β-In0.25Ga1.75O3/β-Al1.25In0.5Ga0.25O3 on β-Al1.25In0.25Ga0.5O3(001); an ML model of a dielectric-dependent hybrid + spin-orbit coupling (remark: this method failed a lab check); valence band offset E_v(β-In0.25Ga1.75O3) − E_v(β-Al1.25In0.5Ga0.25O3): 0.10 eV
Sr0.5Pb0.5HfO3/K0.5Ag0.5SbO3 interface, coherently strained to (001)-oriented PrScO3; an ML model of a dielectric-dependent hybrid + spin-orbit coupling (remark: this method failed a lab check); valence band offset E_v(Sr0.5Pb0.5HfO3) − E_v(K0.5Ag0.5SbO3): 0.42 eV
LaAl0.75Sc0.25O3/NaNb0.75Sb0.25O3 interface, coherently strained to (001)-oriented K0.5Ag0.5TaO3; an ML model of a dielectric-dependent hybrid + spin-orbit coupling (remark: this method failed a lab check); valence band offset E_v(LaAl0.75Sc0.25O3) − E_v(NaNb0.75Sb0.25O3): 0.08 eV
β-In0.5Ga1.5O3/β-Ga2O3 on β-Ga2O3(001); an ML model of a dielectric-dependent hybrid + spin-orbit coupling (remark: this method failed a lab check); valence band offset E_v(β-In0.5Ga1.5O3) − E_v(β-Ga2O3): 0.11 eV
NaTa0.75Sb0.25O3/BiGaO3 on NdGaO3(001); an ML model of a dielectric-dependent hybrid + spin-orbit coupling (remark: this method failed a lab check); valence band offset E_v(NaTa0.75Sb0.25O3) − E_v(BiGaO3): -1.48 eV
BaHf0.75Ti0.25O3/SrSnO3 interface, coherently strained to (001)-oriented KTaO3; an ML model of a dielectric-dependent hybrid + spin-orbit coupling (remark: this method failed a lab check); valence band offset E_v(BaHf0.75Ti0.25O3) − E_v(SrSnO3): 0.48 eV
β-Al0.5In0.5GaO3/β-Al0.75Ga1.25O3 interface, coherently strained to (010)-oriented β-Al0.5Ga1.5O3; an ML model of a dielectric-dependent hybrid + spin-orbit coupling (remark: this method failed a lab check); valence band offset E_v(β-Al0.5In0.5GaO3) − E_v(β-Al0.75Ga1.25O3): 0.24 eV
β-Al0.5In0.25Ga1.25O3/β-Sc2O3 on β-Ga2O3(010); an ML model of a dielectric-dependent hybrid + spin-orbit coupling (remark: this method failed a lab check); valence band offset E_v(β-Al0.5In0.25Ga1.25O3) − E_v(β-Sc2O3): 0.03 eV
β-Al0.5In0.5GaO3/β-Ga2O3 interface, coherently strained to (010)-oriented β-Al0.75Ga1.25O3; an ML model of a dielectric-dependent hybrid + spin-orbit coupling (remark: this method failed a lab check); valence band offset E_v(β-Al0.5In0.5GaO3) − E_v(β-Ga2O3): 0.29 eV
LaAl0.5Sc0.5O3/SrSn0.5Ti0.5O3 on SrTiO3(001); an ML model of a dielectric-dependent hybrid + spin-orbit coupling (remark: this method failed a lab check); valence band offset E_v(LaAl0.5Sc0.5O3) − E_v(SrSn0.5Ti0.5O3): 0.28 eV
β-Al0.75In0.25GaO3/β-Al1.25In0.5Ga0.25O3 interface, coherently strained to (010)-oriented β-Al0.5In0.25Ga1.25O3; an ML model of a dielectric-dependent hybrid + spin-orbit coupling (remark: this method failed a lab check); valence band offset E_v(β-Al0.75In0.25GaO3) − E_v(β-Al1.25In0.5Ga0.25O3): 0.17 eV
β-Al0.5In0.25Ga1.25O3/β-Al1.25In0.25Ga0.5O3 interface, coherently strained to (010)-oriented β-Al0.5Ga1.5O3; an ML model of a dielectric-dependent hybrid + spin-orbit coupling (remark: this method failed a lab check); valence band offset E_v(β-Al0.5In0.25Ga1.25O3) − E_v(β-Al1.25In0.25Ga0.5O3): 0.26 eV